A fitted model's guesses for materials that may not exist (not calculations).

HoTl(110) (Pm-3m) on top of SrPd₂(100) (Fd-3m), fit 3; ML-r2SCAN+rVV10; shortest distance across the interface 2.7 Å
P4/nmm WO3(001) on P4/nmm BaHI(001); ML-r2SCAN+rVV10; shortest distance across the interface 2.9 Å
RuO₂(110) (P4₂/mnm) on top of PtO₂(110) (Pnnm); ML-r2SCAN+rVV10; shortest distance across the interface 2.0 Å
Y₂GeO₅(20-1) (C2/c) on top of CdSe(110) (F-43m); ML-r2SCAN+rVV10; shortest distance across the interface 2.2 Å
P4/nmm BiOCl(001) on I4/mmm Ba2SnO4(001); ML-r2SCAN+rVV10; shortest distance across the interface 3.3 Å
Pbcn MgNb2O6(100) on R-3c TeO3(01-12); ML-r2SCAN+rVV10; shortest distance across the interface 1.9 Å
Al(111) (Fm-3m) on top of CaMg₂As₂(0001) (P-3m1); ML-r2SCAN+rVV10; shortest distance across the interface 2.7 Å
C(111) (Fd-3m) on top of BaSiN₂(010) (Cmce); ML-r2SCAN+rVV10; shortest distance across the interface 2.9 Å
VP(10-10) (P6₃/mmc) on top of HfW₂(100) (Fd-3m); ML-r2SCAN+rVV10; shortest distance across the interface 2.4 Å
Fm-3m Ag(111) on Fm-3m MgS(100), fit 2; ML-r2SCAN+rVV10; shortest distance across the interface 2.8 Å
Fd-3m NdMg2(111) on Fm-3m Ir(100), fit 3; ML-r2SCAN+rVV10; shortest distance across the interface 2.6 Å
CuS(0001) (P6₃/mmc) on top of AlAs(110) (F-43m); ML-r2SCAN+rVV10; shortest distance across the interface 2.3 Å
SrMg(111) (Pm-3m) on top of HfO₂(11-1) (P2₁/c), fit 2; ML-r2SCAN+rVV10; shortest distance across the interface 2.0 Å
Fm-3m KF(100) on Pn-3m Cu2O(110); ML-r2SCAN+rVV10; shortest distance across the interface 1.9 Å
Pna21 ZnSiN2(100) on P63mc BeO(11-20); ML-r2SCAN+rVV10; shortest distance across the interface 1.6 Å
La₄O₄Se₃(110) (Amm2) on top of TaAs₂(10-1) (C2/m), fit 3; ML-r2SCAN+rVV10; shortest distance across the interface 1.9 Å
CuTe(001) (Pmmn) on top of Al(111) (Fm-3m); ML-r2SCAN+rVV10; shortest distance across the interface 2.9 Å
Ti₂AlN(0001) (P6₃/mmc) on top of RbBr(110) (Fm-3m); ML-r2SCAN+rVV10; shortest distance across the interface 2.7 Å
Zr(0001) (P6₃/mmc) on top of CdSe(10-10) (P6₃mc); ML-r2SCAN+rVV10; shortest distance across the interface 2.7 Å
Ba₃As₂O₈(01-12) (R-3m) on top of NbFeSb(100) (F-43m); ML-r2SCAN+rVV10; shortest distance across the interface 2.0 Å
R3m RbIO3(11-20) on Fm-3m RbCl(100); ML-r2SCAN+rVV10; shortest distance across the interface 2.8 Å
LaMg₂(111) (Fd-3m) on top of BaSnO₃(100) (Pm-3m), fit 2; ML-r2SCAN+rVV10; shortest distance across the interface 2.1 Å
GeSb₂Te₄(0001) (R-3m) on top of PbTiO₃(100) (Pm-3m), fit 2; ML-r2SCAN+rVV10; shortest distance across the interface 3.2 Å
LaS(100) (Fm-3m) on top of YPt₂(100) (Fd-3m); ML-r2SCAN+rVV10; shortest distance across the interface 2.6 Å
NiS(02-21) (R3m) on top of Ge₂As₂Te₅(0001) (P-3m1); ML-r2SCAN+rVV10; shortest distance across the interface 2.6 Å
Na(100) (Im-3m) on top of MoS₂(0001) (R3m); ML-r2SCAN+rVV10; shortest distance across the interface 2.7 Å
Pa-3 PdSb2(110) on I41/amd TiO2(112), fit 2; ML-r2SCAN+rVV10; shortest distance across the interface 2.1 Å
Ti₅Se₄(110) (I4/m) on top of RbAlF₄(001) (P4/mbm); ML-r2SCAN+rVV10; shortest distance across the interface 3.3 Å
Mo₃Al₂C(110) (P4₁32) on top of FeSe₂(101) (Pnnm); ML-r2SCAN+rVV10; shortest distance across the interface 2.3 Å
HfZrO₄(001) (P2₁) [ferroelectric hafnia (100)] on top of SrZnF₄(001) (I4₁/a); ML-r2SCAN+rVV10; shortest distance across the interface 2.1 Å
Fm-3m KCl(100) on Pm-3m ScRh3(100), fit 2; ML-r2SCAN+rVV10; shortest distance across the interface 2.6 Å
Ho(0001) (P6₃/mmc) on top of MoSe₂(0001) (P6₃/mmc); ML-r2SCAN+rVV10; shortest distance across the interface 2.8 Å